Neural-network predictions for known or invented materials.

ML-r2SCAN+rVV10 run on Pd(AsF6)2 (P-1), (01-2) surface, from the bulk band edges finished: electron affinity = 7.55 eV